Calculated results with some random noise added

{"formula": "wurtzite GaN", "case": "Mn on the Ga sublattice in the first coordination shell of substitutional P on the N site", "xc": "approximate HSE06", "binding energy with pair and constituents neutral [eV]": 0.52}
{"formula": "diamond (C)", "case": "one C atom in an interstitial position directly beside B substituting for C", "xc": "approximate HSE06", "pair binding energy at total charge -2 [eV]": -0.42}
{"formula": "silicon", "case": "one Zn atom in place of a host Si atom and Zn at a site normally held by Si side by side", "xc": "approximate HSE06", "binding energy (positive if they attract) (Zn_Si(0) + Zn_Si(+1) → Zn_Si–Zn_Si(+1)) [eV]": 1.51}
{"formula": "zinc-blende ZnTe", "case": "single Al atom replacing Zn directly beside Al at a site normally held by Zn", "xc": "approximate HSE06", "binding energy (positive if they attract) (Al_Zn(+1) + Al_Zn(+1) → Al_Zn–Al_Zn(+2)) [eV]": -0.58}
{"formula": "hexagonal La2O3", "sg": "P-3m1", "case": "vacant La site adjacent to N occupying one O site", "xc": "approximate HSE06", "remark": "the host may rearrange around N_O–v_La(0); the host may rearrange around N_O(+3); N_O(+3) may not be converged", "binding energy of the pair in charge state 0 [eV]": 2.83}
{"formula": "cubic GaAs", "case": "B substituting for Ga adjacent to a vacant As site", "xc": "approximate HSE06", "remark": "B_Ga–v_As can rearrange into a lower defect; v_As can rearrange into a lower defect", "reaction energy gain for B_Ga(0) + v_As(+1) → B_Ga–v_As(+1) [eV]": -0.15}
{"formula": "monoclinic HfO2", "sg": "P21/c", "case": "Mg_Hf substitutional defect immediately neighbouring Sc at a site normally held by Hf", "xc": "approximate HSE06", "binding energy (positive if they attract) (Fermi level at mid-gap) [eV]": -0.3}
{"formula": "Hf0.5Zr0.5O2 in hafnia's polar orthorhombic form, with Hf and Zr in alternate (001) planes", "case": "Ta on Hf's site next to interstitial H", "xc": "approximate HSE06", "binding energy associated with Ta_Hf(0) + H_i(-1) → Ta_Hf–H_i(-1) [eV]": 0.41}
{"formula": "cubic BN", "case": "C-on-N substitution in the first coordination shell of a vacant B site", "xc": "approximate HSE06", "remark": "C_N–v_B can rearrange into a lower defect", "binding energy (positive if they attract) (between neutral defects) [eV]": 2.19}
{"formula": "monoclinic ZrO2", "case": "Al on the Zr site next to La in place of one Zr atom", "xc": "approximate HSE06", "remark": "the host may rearrange around Al_Zr–La_Zr(0)", "neutral-state association energy [eV]": 1.85}
{"formula": "zircon, ZrSiO4", "case": "nearest-neighbor pair of F on the O site and a F_O substitution", "xc": "approximate HSE06", "binding energy (positive if they attract) (Fermi level at the valence band's top) [eV]": -0.36}
{"formula": "4H-SiC", "case": "complex of one Be atom in place of a host Si atom and one Ga atom in place of a host Si atom at nearest-neighbour separation", "xc": "approximate HSE06", "energy lowering upon pairing, Be_Si(-1) + Ga_Si(-1) → Be_Si–Ga_Si(-2) [eV]": -0.23}
{"formula": "bixbyite In2O3", "case": "Hf_In-Mg_In complex", "xc": "approximate HSE06", "charge-neutral pair binding energy [eV]": 2.33}
{"formula": "zinc-blende GaP", "case": "O on P's site next to Si on Ga's site", "xc": "approximate HSE06", "binding energy for O_P(-1) + Si_Ga(+1) → O_P–Si_Ga(0) [eV]": 0.96}
{"formula": "wurtzite ZnO", "sg": "P63mc", "case": "Ag_Zn-S_O complex", "xc": "approximate HSE06", "remark": "the host may rearrange around S_O(+2)", "defect-pair binding energy for Ag_Zn(+1) + S_O(+2) → Ag_Zn–S_O(+3) [eV]": 2.56}
{"formula": "zinc-blende SiGe", "sg": "F-43m", "case": "vacancy on the Ge sublattice next to the F_i defect, an ordered alloy", "xc": "approximate HSE06", "remark": "v_Ge–F_i(0) can rearrange into a lower defect; v_Ge–F_i can rearrange into a lower defect; v_Ge(0) can rearrange into a lower defect; F_i can rearrange into a lower defect", "neutral binding energy [eV]": 2.84}
{"formula": "β-Si3N4", "case": "complex of the N vacancy and the H_i defect at nearest-neighbour separation", "xc": "approximate HSE06", "pair binding energy at total charge +2 [eV]": 0.06}
{"formula": "α-quartz SiO2", "sg": "P3221", "case": "H interstitial in the first coordination shell of the Si vacancy", "xc": "approximate HSE06", "remark": "v_Si–H_i(-1) may not be converged; the host may rearrange around v_Si(-2)", "charge-conserving binding energy for v_Si(-2) + H_i(+1) → v_Si–H_i(-1) [eV]": 4.96}
{"formula": "cubic Y2O3", "case": "N on the O sublattice as a nearest neighbour of Si on the Y sublattice", "xc": "approximate HSE06", "stabilization energy of the pair in N_O(-1) + Si_Y(+1) → N_O–Si_Y(0) [eV]": 0.66}
{"formula": "alpha-Al2O3", "case": "Ge substituting for Al and a single Ge atom replacing Al on neighbouring sites", "xc": "approximate HSE06", "equilibrium binding energy at the valence band's top [eV]": -0.36}
{"formula": "zinc-blende ZnS", "case": "1NN complex of the Zn monovacancy with interstitial H", "xc": "approximate HSE06", "Fermi-level-dependent binding energy at mid-gap [eV]": 2.3}
{"formula": "rutile SnO2", "case": "Zn on the Sn site next to Zn in place of one Sn atom", "xc": "approximate HSE06", "remark": "the host may rearrange around Zn_Sn–Zn_Sn(+2); the host may rearrange around Zn_Sn(+2)", "binding energy (positive if they attract) (Fermi level at the valence band's top) [eV]": 0.96}
{"formula": "anatase (TiO2)", "case": "F substituting for O adjacent to Nb substituting for Ti", "xc": "approximate HSE06", "binding energy with pair and constituents neutral [eV]": 0.28}
{"formula": "crystalline InGaZnO4, with Ga and Zn ordered in rows", "case": "one Al atom in place of a host Zn atom directly beside the F_O substitutional defect", "xc": "approximate HSE06", "binding energy associated with Al_Zn(+1) + F_O(+1) → Al_Zn–F_O(+2) [eV]": 0.11}